Formula	Symmetry	System	Theory	Result
Sr3Cu4Ge4	C2/m	-	ML-r²SCAN	C66 32.8 GPa
CaBi2SiO6	Pnma	-	ML-r²SCAN	m_h* (∥ c) 3.0 m_0
Ba2As	P-3m1	-	ML-r²SCAN	⟨ω_ph⟩ 81 cm^-1
Pt2AuMg3	R-3c	-	ML-r²SCAN	interband imaginary permittivity ε″ at 1.25 eV 21.4
Ni3Pt3In2	Pmmm	-	ML-r²SCAN	average acoustic velocity 2.58 km s⁻¹
Hf3Zr3Ni5Rh5	Cmmm	-	ML-r²SCAN	C11 266 GPa
C10H6CuN4ZnS4	P42/mmc	-	ML-r2SCAN+U+rVV10 and HSE06	double refraction 0.253
Pt3CuSi5	C2/c	-	ML-r²SCAN	universal anisotropy index A^U 1.54
Mn5U3O12	P-62m	-	ML-r²SCAN	site magnetic moment (max.) 4.1 Bohr magnetons
HfP3Ru2Se2	P4mm	-	ML-r²SCAN	interband imaginary permittivity ε″ at 1.5 eV 11.2
SrCaMn2O6	Pmc21	(110) facet	ML-r2SCAN+U	directionally averaged tensile surface stress -0.14 N/m
Fe3F2Pt4	C2/m	-	ML-r²SCAN	magnetization M 1.239 Bohr magnetons per atom
Fe2B2S5	P-1	(10-1) facet	ML-r2SCAN+U	position of filled surface states above the valence band edge 0.158 eV
Bi2Al4O9	Pbam	Ti on Bi's site	ML-r2SCAN, against HSE06's band edges	depth ΔE of the deepest defect level from the closer of E_c and E_v 1.39 eV
SrYbSi4P7	P4122	-	ML-r2SCAN shifted to the HSE06 gap	RI at 589 nm 3.41
Ga2W5	R-3m	-	ML-r²SCAN	visible transmittance T_vis at a film thickness of 10 nm 17.0 %